Values estimated by a neural network (not simulated directly).

Formula	Space group	Case	Functional	Remark	Result
Re(101̄0)/ML ZrS₂	-	-	ML-r2SCAN+rVV10 with HSE06 band edges	this method failed a lab check	n-type SBH 0.7 eV
TlTmS2	R-3m	(10-14) surface, from the bulk band edges	ML-hybrid DFT (HSE06)	4f levels left out	ionisation energy 4.6 eV
Ho2MnFeSi6B3	P3112	-	ML-DFT (r2SCAN)	-	bulk modulus B 143 GPa
Ir(111)–Ta-terminated ε-Fe2N-structured Ta₂N(101̄1) interface	-	-	ML-r2SCAN+rVV10	this method failed a lab check	W_sep 5.8 J/m^2
Ba4Sn3O10	I4/mmm	N on O's site	ML-r2SCAN with HSE06 band edges	further charges may be stable	(0/−) thermodynamic transition level above the valence band edge 2.3 eV
Li8Dy4TiSe2S10	Cmc21	-	ML-r2SCAN+rVV10	4f levels left out	predicted band gap Eg 1.8 eV
Zr₁₈N₁₉	C2, #5	-	ML-DFT (r2SCAN)	-	formation energy from the elements -1.9 eV atom⁻¹
Al0.5625Ga0.4375As0.0625Sb0.9375/InAs0.5P0.5 on GaSb(001)	-	-	ML-HSE06 + spin-orbit coupling	this method failed a lab check	valence band offset of Al₀.₅₆₂₅Ga₀.₄₃₇₅As₀.₀₆₂₅Sb₀.₉₃₇₅ with respect to InAs₀.₅P₀.₅ 0.4 eV